# Surrogate-model predictions for known or invented materials (not first-principles results)

- Co2Pd6Sn (space group No. 12): ML-r2SCAN reflectance (λ = 450 nm) 58.0 %
- La3Pd4Ga4 (space group No. 71): ML-r2SCAN reflectance (λ = 633 nm) 55.4 %
- BaLa2Al2Sb2IrPt2 (space group No. 1): ML-r2SCAN 66 component of the elastic stiffness tensor in Voigt notation 36.9 GPa
- Y3Ni8Al (space group R3m): ML-r2SCAN B/G ratio 2.82
- CeZrSn2O8 (space group P212121): ML-r2SCAN maximum shear piezoelectric coefficient d 2.49 pC/N
- LaMg4Mn2Ge2Pt (space group Cmmm): ML-r2SCAN D(E_F) 0.295 per eV per atom
- Y6Mg23C (space group Fm-3m): ML-r2SCAN absorptive part of the interband relative permittivity at 1.25 eV 39.2
- Rb2TiTeO6 (space group No. 146), C at the O position, defect formation energy minimized over growth conditions: ML-r2SCAN with HSE06 band edges (remark: further charges may be stable) charge-state 0 formation energy (E_F at the VB maximum) 6.51 eV
- Sc2C2Zn (space group No. 12): ML-r2SCAN+rVV10 net magnetic moment μ 0.001 μ_B/atom
- Mn2Ni3Ge (space group No. 8): ML-r2SCAN v_t 2.82 km/s
- AgMg2AsSe4 (space group No. 57), temp. 300 K: ML-r2SCAN constant-volume volumetric heat capacity ρc_v 1.70 MJ/(m³ K)
- Sc3WO6 (space group No. 155): ML-r2SCAN+U average phonon frequency 359 1/cm